Estimates, from a fitted model

For each compound: ML-estimated band gap E_g [electron volts]; ML-estimated highest phonon frequency [cm^-1]; ML-estimated volume per atom [Å³]; ML-estimated Young modulus [gigapascals]
In0.72Ga0.28P = 1.68 350 23.9 97
La2HfTe5 = 0.30 180 29.9 74
cubic SiN12 (Fm-3m, #225) = 6.28 2500 17.17 14.5
Ba0.2Eu0.001ClI1.799 = 1.74 270 41.5 10.7
Ge4Te3 = 0.63 190 26.3 50
Rb4CuSb3I3Cl12 = 1.71 300 32.8 16.7
Ag3Al3Cd6S13Sn = 2.42 450 23.3 49.5
ZnSbTe = 0.87 200 28.4 59
SnP2 = 0.88 390 20.5 83
GaSiAgSe2.28Te1.72 = 1.99 410 26.5 48.6
orthorhombic GaFe0.1Co0.9O3 (Pna2_1, #33) = 1.95 720 9.60 229
Cs2WO4 = 5.42 910 23.1 22.9
CaNi2WO6 = 2.64 820 10.94 192
Ba6Bi0.9O0.1B3S12 = 2.50 890 25.9 42.5
BaYCuCd0.4Fe0.6O5 = 1.56 650 13.07 158
NaB(RuO3)2 = 0.55 1000 10.69 151
CsIn2BiS6 = 1.93 360 26.9 41.7
Sr10Ta6O25 = 4.82 860 15.29 121
Al0.9Cu1.1Se2.01 = 2.56 380 21.5 73
K2PdSe2 = 1.45 240 27.1 37.3
Cs0.83Rb0.17GaS2 = 3.76 420 29.4 28.6
1T-Gd2CBr2 = 0.49 420 25.3 52
Sr2SiS2Se2 = 3.23 520 26.0 51
cubic LiCu3GeTe4 (P-43m, #215) = 0.80 350 25.1 46.4